| Formula | Method | Remark | Electron barrier [eV] |
|---|---|---|---|
| Bi$_{2}$Al$_{4}$O$_{9}$(001) covered by RuB$_{2}$(100) | ML-r2SCAN+rVV10 with HSE06 band edges | this method failed a lab check | 1.66 |